ML-r²SCAN+rVV10 predicts that Ag14 La7 Li1 Mg8 Pd2 in #74 has a plasma frequency of 2.96 eV.
ML-r²SCAN gives Ag1 Cu1 Ti1 in #63 a plasma frequency of 3.21 eV.
ML-r²SCAN gives Al1 Fe2 Y2 in #127 a plasma frequency of 2.57 eV.
ML-r²SCAN predicts that Cr1 Nb1 W2 in #216 has a plasma frequency of 6.19 eV.
ML-r²SCAN gives Ag1 Ho1 Rh2 Zr2 in #156 a plasma frequency of 3.22 eV.
ML-r²SCAN gives B1 C1 Rh6 Ti2 in #225 a plasma frequency of 3.02 eV.
ML-r²SCAN predicts that Sc4SiPd2Pt7 in P1 has a plasma frequency of 2.87 eV.
ML-r²SCAN predicts that Ge4 Ni3 Rh1 in #11 has a plasma frequency of 4.01 eV.